Estimates, from a fitted model

For each compound: ML-estimated total thermal conductivity [W/(m K)]; ML-estimated Debye temperature θ_D [kelvin]; ML-estimated highest phonon frequency [cm⁻¹]; ML-estimated melting point T_m [K]
Rb4HgSe3S (P21) = 0.42 140 300 870
CeMg4Sb12 (Im-3) = 2.2 220 230 980
Zn$_{0.9636}$Hg$_{0.0364}$S = 7.3 330 330 1800
B13O0.1N1.9 (R-3m) = 56 1300 1200 2200
Hg$_{0.714}$Zn$_{0.126}$Be$_{0.04}$Mg$_{0.12}$Se (F$\bar{4}$3m, No. 216) = 0.65 160 370 1100
BiPdSeI$_2$ = 0.51 130 210 800
CdZn$_4$Te$_4$Se = 2.3 210 210 1400
Al$_{0.85}$Tl$_{0.15}$N = 12 680 820 2100
Mg$_2$Ge$_{0.68}$Si$_{0.32}$ = 3.9 500 280 1300
Cu$_3$Ta$_{0.36}$Sb$_{0.64}$S$_4$ = 1.9 260 390 1100
Mn$_3$Si$_2$Te$_{5.97}$S$_{0.03}$ = 1.7 160 490 1000
Al$_{0.8}$Ga$_{0.2}$N = 27 850 790 2500
Sr$_{0.43}$Mg$_{0.57}$WF$_6$ = 2.1 290 680 1000
NiDyAs = 8 310 210 1800
Ga$_3$P$_4$Y = 5.7 350 380 1500
Ca$_{1.008}$Cu$_{0.738}$Mg$_{0.246}$Fe$_{0.005}$Mn$_{0.003}$C$_2$O$_6$ (R$\bar{3}$, No. 148) = 4.1 500 1500 1300